Estimated by a model fitted to DFT

Q: What does ML-predicted HSE give for a nearest-neighbor P_Si–H_i pair in diamond cubic Si?
A: The binding energy (positive if they attract) (Fermi level at the valence band's top) is -0.48 eV.

Task: estimate the ML-HSE result for Li on Ga's site next to Na on Ga's site in wurtzite GaN [P63mc].
Answer: binding energy (positive if they attract) (Li_Ga(-1) + Na_Ga(0) → Li_Ga–Na_Ga(-1)) 1.32 eV

Q: What does surrogate HSE give for interstitial Cu next to interstitial Li in monoclinic HfO2 [P21/c]?
A: The binding energy (positive if they attract) (between neutral defects) is 1.39 eV.

Q: What does estimated HSE give for a nearest-neighbor Mg_Sn–V_Sn pair in rutile SnO2 [#136]?
A: The binding energy (positive if they attract) (Mg_Sn(-2) + v_Sn(0) → Mg_Sn–v_Sn(-2)) is 0.98 eV.

Q: What does ML-predicted HSE give for a nearest-neighbor Ba_Si–Sc_Si pair in 4H-SiC?
A: The binding energy (positive if they attract) (Ba_Si(-2) + Sc_Si(-1) → Ba_Si–Sc_Si(-3)) is -0.61 eV.

Q: What does ML-estimated HSE give for Nb on Si's site next to Sr on Si's site in alpha-quartz SiO2 [P3221] (remark: shallow levels aren't counted)?
A: The transition level below conduction band (-2/-3) is 0.28 eV.

Task: estimate the ML-estimated HSE result for a nearest-neighbor Ag_Zr–H_i pair in ordered Hf0.5Zr0.5O2 [#7] (chemically ordered alloy).
Answer: binding energy (positive if they attract) (Ag_Zr(-2) + H_i(+1) → Ag_Zr–H_i(-1)) 0.9 eV

Q: What does surrogate HSE give for a nearest-neighbor Ga_O–H_i pair in zincite (ZnO)?
A: The binding energy (positive if they attract) (Ga_O(-1) + H_i(+1) → Ga_O–H_i(0)) is 1.13 eV.

Task: estimate the surrogate HSE result for Na on Al's site next to interstitial N in wurtzite AlN [P63mc] (remark: shallow levels aren't counted).
Answer: transition level below conduction band (0/-1) 3.77 eV

Task: estimate the ML-predicted HSE result for a nearest-neighbor Al_W–Nb_W pair in 2H-WSe2 (remark: shallow levels aren't counted).
Answer: transition level above valence band (-1/-2) 0.71 eV

Task: estimate the ML-predicted HSE result for a nearest-neighbor C_N–Mn_i pair in zincblende BN (remark: shallow levels aren't counted).
Answer: transition level above valence band (0/-1) 5.29 eV

Task: estimate the estimated HSE result for a nearest-neighbor Ni_C–Se_C pair in cubic diamond (C).
Answer: binding energy (positive if they attract) (Ni_C(-2) + Se_C(0) → Ni_C–Se_C(-2)) 2.8 eV